compound  functional  remark  unrelaxed work of separation [J/m2]
largely disordered WV on a-HfO₂, with 2 interfacial O atoms per nm²  ML-r²SCAN  a learned potential made the glass  3.30